Surrogate-model predictions

Calculations on the Y–C complex (Y(C)–C(i)) in 4H-SiC in P63mc with estimated DFT-HSE06 yield an association energy (positive means attraction) for Fermi energy at mid-gap of 2.41 eV.
Calculations on Mg on Zn's site next to P on O's site in wurtzite ZnO in P63mc with ML-estimated DFT-HSE06 yield an association energy (positive means attraction) for Mg(Zn)⁰ + P(O)³⁺ ⇌ (Mg(Zn)–P(O))³⁺ of 0.06 eV.
Calculations on the Ag–F complex (Ag(Zr)–F(O)) in HfZrO4 in Pc (compositionally ordered alloy) with ML-predicted DFT-HSE06 yield an association energy (positive means attraction) for Ag(Zr)¹⁻ + F(O)¹⁺ ⇌ (Ag(Zr)–F(O))⁰ of 0.77 eV.
With ML-DFT-r2SCAN, we obtain for Ru(i) diffusion in rutile TiO2 (q = +3) a migration barrier of 2 eV.
Calculations on the Ge–S complex (Ge(Al)–S(O)) in θ-Al2O3 in C2/m with ML-predicted DFT-HSE06 (remark: shallow levels aren't counted) yield an Ec − ε(1+/3+) of 6.1 eV.
With surrogate DFT-r2SCAN, we obtain for Mo migration by the interstitial mechanism in ZnS in F-43m (zinc-blende, charge +1) a migration barrier of 1 eV.
With surrogate DFT-HSE06, we obtain for C on Al's site next to interstitial O in wurtzite AlN in P63mc an association energy (positive means attraction) for neutral defects of 2.86 eV.
With estimated DFT-HSE06, we obtain for the Mg–Se complex (Mg(Sn)–Se(O)) in cassiterite (SnO2) an association energy (positive means attraction) for Mg(Sn)²⁻ + Se(O)⁰ ⇌ (Mg(Sn)–Se(O))²⁻ of 0.42 eV.
With surrogate DFT-HSE06, we obtain for the Cu–vacancy complex (Cu(Mg)–V(O)) in rock-salt MgO an association energy (positive means attraction) for Cu(Mg)¹⁻ + V(O)¹⁺ ⇌ (Cu(Mg)–V(O))⁰ of 1.28 eV.
With ML-estimated DFT-HSE06, we obtain for the Y–C complex (Y(Ge)–C(i)) in quartz-type GeO2 (remark: shallow levels aren't counted) an ε(0/1+) − Ev of 3.97 eV.
Calculations on the Cu–H complex (Cu(Hf)–H(i)) in monoclinic HfO2 with surrogate DFT-HSE06 (remark: shallow levels aren't counted) yield an ε(4-/2-) − Ev of 4.99 eV.
Calculations on Cd on In's site next to Y on In's site in zinc-blende InP in F-43m with ML-predicted DFT-HSE06 yield an association energy (positive means attraction) for neutral defects of 0.01 eV.
With ML-DFT-r2SCAN, we obtain for vacancy-assisted diffusion of substitutional O on Nb sites in bcc Nb a migration barrier of 1.02 eV.
With ML-estimated DFT-r2SCAN, we obtain for interstitial vanadium diffusion in bulk 2H-WSe2 (q = +3) a migration barrier of 1.35 eV.
Calculations on the Cl–Cu complex (Cl(O)–Cu(Ga)) in β-Ga2O3 in C2/m with surrogate DFT-HSE06 yield an association energy (positive means attraction) for Fermi level at the host's own trapped hole's level of 0.36 eV.
Calculations on Ca on Ga's site next to interstitial N in wurtzite GaN in P63mc with ML-predicted DFT-HSE06 yield an association energy (positive means attraction) for neutral defects of 2.41 eV.
With ML-estimated DFT-r2SCAN, we obtain for vacancy-assisted diffusion of substitutional C on O sites in garnet Y3Al5O12 (q = 0) a migration barrier of 1.9 eV.
Calculations on the H–Mn complex (H(i)–Mn(i)) in zinc-blende BN with ML-estimated DFT-HSE06 (remark: shallow levels aren't counted) yield an ε(2+/3+) − Ev of 0.84 eV.
With surrogate DFT-r2SCAN, we obtain for As(i) diffusion in hexagonal La2O3 (q = +5) a migration barrier of 2.07 eV.
Calculations on Pd(i) diffusion in zinc-blende ZnTe (q = +2) with ML-predicted DFT-r2SCAN yield a migration barrier of 0.64 eV.
Calculations on Ge(i) diffusion in rhombohedral LaAlO3 (q = +4) with ML-predicted DFT-r2SCAN yield a migration barrier of 1.74 eV.
Calculations on the Ge–W complex (Ge(Zn)–W(Zn)) in sphalerite ZnSe with ML-predicted DFT-HSE06 (remark: shallow levels aren't counted) yield an ε(1+/2+) − Ev of 1.19 eV.
With ML-estimated DFT-HSE06, we obtain for the Co–Mn complex (Co(i)–Mn(i)) in Si-I (remark: shallow levels aren't counted) an ε(1+/2+) − Ev of 0.56 eV.
With ML-estimated DFT-HSE06, we obtain for the Li–N complex (Li(i)–N(i)) in alpha-quartz SiO2 (remark: shallow levels aren't counted) an ε(0/1+) − Ev of 2.41 eV.
Calculations on N on As's site next to interstitial Cu in cubic BAs in F-43m with ML-estimated DFT-HSE06 (remark: shallow levels aren't counted) yield an ε(1-/0) − Ev of 1.45 eV.
With ML-predicted DFT-HSE06, we obtain for the F–Li complex (F(Te)–Li(i)) in sphalerite-type CdTe (remark: shallow levels aren't counted) an ε(0/2+) − Ev of 1.07 eV.
With surrogate DFT-HSE06, we obtain for the S–vacancy complex (S(O)–V(N)) in sinoite (Si2N2O) (remark: shallow levels aren't counted) an ε(2-/1-) − Ev of 6.11 eV.
Calculations on a substitutional N impurity adjacent to a vanadium interstitial in cubic diamond (C) with estimated DFT-HSE06 (remark: shallow levels aren't counted) yield an ε(0/1+) − Ev of 2.96 eV.
With ML-predicted DFT-r2SCAN, we obtain for vacancy-assisted diffusion of substitutional H on N sites in WC-type TaN a migration barrier of 3.28 eV.
Calculations on the C–Lu complex (C(N)–Lu(Si)) in beta-Si3N4 with ML-predicted DFT-HSE06 yield an association energy (positive means attraction) for C(N)¹⁺ + Lu(Si)¹⁺ ⇌ (C(N)–Lu(Si))²⁺ of 1.14 eV.
Calculations on the Ga–W complex (Ga(As)–W(Ga)) in cubic GaAs with ML-estimated DFT-HSE06 yield an association energy (positive means attraction) for neutral defects of 2.37 eV.
With estimated DFT-HSE06, we obtain for the Ag–La complex (Ag(Si)–La(Zr)) in zircon (ZrSiO4) an association energy (positive means attraction) for Ag(Si)³⁻ + La(Zr)¹⁻ ⇌ (Ag(Si)–La(Zr))⁴⁻ of -0.75 eV.